Estimates for ideal, clean interfaces

When Pnma SnSe(100) on P-3m1 Li2CeP2(0001) is calculated with ML-estimated r²SCAN+rVV10, the separation work is 0.4 J/m².